1. Y₄LuBiV₆O₂₄ (C2): ML-DFT-r2SCAN shear modulus 49 GPa
2. LaWFe₁₁ (Imm2), (101)-oriented surface: ML-DFT-r2SCAN surface energy 2.06 J/m²
3. Cd₄S₃Se (P4̄3m), selenium diffusing interstitially, path: the easiest: ML-HSE06 on a learned potential's paths migration barrier 0.50 eV
4. CaNi₃V₄O₁₂ (Pnma): ML-r2SCAN+U mean electron mass 3.7 electron masses
5. dysprosium orthogallate (Fddd): ML-DFT-r2SCAN (remark: without LO-TO splitting) top optical phonon 727 cm⁻¹
6. K₃Ag₂CuCl₉ (P3̄m1): ML-DFT-HSE06 estimated band gap 0.00 eV
7. Mn₂PdS₆ (C2/m): ML-r2SCAN+rVV10 (remark: without LO-TO splitting) top optical phonon 375 cm⁻¹
8. amorphous Co27Fe28Al27Nb18: ML-DFT-r2SCAN (remark: a learned potential made the glass; the modulus is about 15% above a fully relaxed glass's) Young's modulus 145 GPa
9. In0.1875Al0.8125Sb/AlAs0.3125Sb0.6875 on InP(110): ML-HSE06+SOC (remark: this method failed a lab check) hole barrier from the first layer into the second 0.45 eV
10. Sm₀.₉Ga₀.₁O₁.₅/SiGe interface: ML-r2SCAN with hybrid band edges (remark: a learned potential made the glass; this method failed a lab check; 4f levels left out) electron barrier 1.82 eV
11. a-Ti₁₀C₅₁H₃₉ (at.%, mass density 3.125 g cm⁻³): ML-r2SCAN+rVV10 (remark: a learned potential made the glass) Young's modulus 517 GPa
12. V6Cr2Ni4Mo2Pd3 (Imm2): ML-DFT-r2SCAN estimated band gap 0.00 eV
13. CsHf₆Zr₃N₁₂ (C2/m), (001)-oriented surface: an ML model of the study of adsorption in HSE06 (starting from r2SCAN's structures) adsorption energy of H by HSE06 -0.19 eV
14. ZnₓCd₁₋ₓSe (x = 0.375)/GaP heterojunction, pseudomorphic on GaAs(001): ML-HSE06+SOC (remark: this method failed a lab check) hole barrier from the first layer into the second -0.37 eV
15. In₀.₃₇₅Ga₀.₆₂₅As₀.₃₇₅Sb₀.₆₂₅/InP heterojunction, pseudomorphic on In₀.₃₁₂₅Ga₀.₆₈₇₅As(001): ML-HSE06+SOC (remark: this method failed a lab check) electron barrier from the first layer into the second -0.13 eV
16. CsZnInS₃ (C222₁), (130)-oriented surface: ML-r2SCAN+rVV10 ionization potential 5.26 eV
17. Al₀.₃₇₅Ga₀.₆₂₅P₀.₅Sb₀.₅/HgₓZn₁₋ₓSe (x = 0.125) heterojunction, pseudomorphic on AlAs₀.₇₅P₀.₂₅(110): ML-HSE06+SOC (remark: this method failed a lab check) electron barrier from the first layer into the second -0.17 eV
18. EuAu (Pmmn): ML-DFT-r2SCAN shear modulus 18.9 GPa
19. La₄SbO₄I (P1̄): ML-DFT-HSE06 estimated band gap 1.63 eV
20. a-Ge₁₀Sb₁₉Se₇₁ (at.%): an ML model of a learned potential density 4.67 g/cm³
21. MgTa₂Ru₂SO₁₃ (P2₁/c): ML-DFT-r2SCAN shear modulus 81 GPa
22. Hf₅Ge₂As₃Os₅ (I4̄m2): ML-r2SCAN+rVV10 estimated band gap 0.00 eV
23. CsBa₂Tl₃O₇ (P6₃/mmc): ML-DFT-r2SCAN mean linear thermal expansion at 300 K 14.6 ppm/K
24. Nb₂Fe₅Pt₂ (I4/mmm), (301)-oriented surface: ML-RPBE adsorption energy of H by RPBE -0.63 eV
25. TiS₃ monolayer supported on IrO₂(110): ML-r2SCAN+rVV10 with HSE06 band edges (remark: this method failed a lab check) electron barrier 0.15 eV
26. a-Mg₃₁Ge₂₄Se₄₅ (at.%): ML-r2SCAN with HSE06's shift (remark: a learned potential made the glass; this method failed a lab check) estimated Tauc gap 1.68 eV
27. a-Ti₄₅Si₉S₄₆ (at.%): ML-r2SCAN+rVV10 (remark: a learned potential made the glass) density 3.58 g/cm³
28. F₄PdAg₂ (Cmmm): ML-DFT-r2SCAN shear modulus 8.5 GPa
29. Te8Pt9Rh3 (I4/m), (101) surface: ML-DFT-r2SCAN work function 4.71 eV
30. Be2Te7Cl6 (Pnnm): ML-r2SCAN+rVV10 energy of formation -0.83 eV per atom
31. β-(InₓGa₁₋ₓ)₂O₃ (x = 0.25)/β-AlₓIn₁₋ₓGaO₃ (x = 0.5) heterojunction, pseudomorphic on β-Al₀.₇₅Ga₁.₂₅O₃(2̄01): an ML model of a dielectric-dependent hybrid+SOC (remark: this method failed a lab check) hole barrier from the first layer into the second -0.08 eV
32. Re₃Pd–HfO₂ interface: ML-DFT-r2SCAN (remark: a learned potential made the glass) unrelaxed work of separation 1.79 J/m²